# Estimates from a network trained on simulations for known or invented materials

We ran ML-HSE06 + spin-orbit coupling on Ge/In0.125Al0.75Ga0.125As0.625P0.375 (substrate: InP(110)) (remark: this method failed a lab check) and found that its band offset CBM(In0.125Al0.75Ga0.125As0.625P0.375) − CBM(Ge) is 0.59 eV.